# Surrogate-model predictions for real and hypothetical materials (not calculations)

(010)-oriented monoclinic Sr₂CuZn₂ surface [C2/m] by an ML model of the study of adsorption in HSE06 (starting from r²SCAN's structures) => adsorption energy of H by HSE06 -0.53 eV
(150)-oriented orthorhombic MgCoO₃ surface [Cmcm] by ML-r2SCAN => surface energy 1.26 J/m²
monoclinic Cs₃Cu₂FeCl₈ [P2₁/m] by ML-HSE06 => predicted band gap 1.62 eV
KH(100) [Fm3̄m] on top of Ga₂O₃(100) [C2/m] by ML-r²SCAN+rVV10 (remark: this method failed a lab check) => work of separation 0.76 J/m²
orthorhombic YNiIn₄ [Cmcm] by ML-r2SCAN => phonon-limited resistivity at 300 K 20.4 μΩ cm
orthorhombic CaPtAl₃ [Pnma] by ML-r2SCAN => phonon-limited resistivity at 300 K 21.5 μΩ cm
Hg12HfGe5O24 [P1], (01-1) surface by ML-r2SCAN => surface energy 0.50 J/m²
tetragonal gold [I4₁/amd], dilute Ba impurity by ML-r2SCAN => heat of solution from its element -0.60 eV
C10H11ClO3 [Cc], (101) surface, from the bulk band edges by ML-HSE06 => ionization energy 6.41 eV
Pt [Fm-3m], dilute Ag solute by ML-r2SCAN => heat of solution from its element 0.06 eV
tetragonal V₁₀Ag₂P₂S₇ [P4/mbm] by ML-HSE06 => predicted band gap 0.04 eV
(001)-oriented orthorhombic CaCoTe₂O₈ surface [Cmmm], from the bulk band edges by ML-r²SCAN+U => ionization energy 5.57 eV
tetragonal TiSi₉Ga₂ [P4/mmm] by ML-r2SCAN => shear modulus 56 GPa
AlGaN₂(101̄0)–YAu interface by ML-r²SCAN with HSE06 band edges (remark: this method failed a lab check) => electron barrier 1.77 eV
(110)-oriented cubic NiCo₃Se₄ surface [P4̄3m] by ML-r²SCAN+rVV10 => work function 5.25 eV
monoclinic C₉H₁₁ClN₆O₂ [P2₁] by ML-r²SCAN and r²SCAN+rVV10 => static dielectric constant 4.08
hexagonal Tb₃DyTe₇ [P6/mmm] by ML-HSE06 (remark: 4f levels left out) => predicted band gap 0.00 eV
P6/mmm YCu5(0001) on R3m InSe(0001) by ML-r²SCAN+rVV10 with HSE06 band edges (remark: this method failed a lab check) => electron barrier 0.35 eV
monoclinic lanthanum niobate [C2/c] by ML-r2SCAN => electron effective mass 1.85 electron masses
(110)-oriented orthorhombic Ba₃RhAs₃ surface [Cmme] by ML-r2SCAN => surface energy 0.51 J/m²
non-crystalline Ge₀.₃₈As₀.₃₁Se₀.₃₁ by ML-r²SCAN+rVV10 (remark: a learned potential made the glass) => Young's modulus 34.7 GPa
CdSe(101̄0) [P6₃mc]/Rb₂HgO₂(001) [I4/mmm] heterojunction by ML-r²SCAN+rVV10 with HSE06 band edges => valence offset (film less substrate) -0.81 eV
rhombohedral PbSnTe₂ [R3m], Ag dopant on a Sn site, in the growth regime where the defect forms most readily by ML-r²SCAN+rVV10 with HSE06 band edges (remark: further charges may be stable) => formation energy with Fermi level in mid gap -0.11 eV
IrSi(011) [Pnma] on top of CuAlO₂(112̄0) [P6₃/mmc] by ML-r²SCAN+rVV10 (remark: this method failed a lab check) => work of separation 1.66 J/m²